Surrogate-model predictions

formula  case  theory  remark  charge transition level (+2/+1) below the conduction band minimum [eV]
β-Ga2O3  O monovacancy and the Nb_Ga substitutional defect side by side  estimated HSE06  shallow levels aren't counted  1.55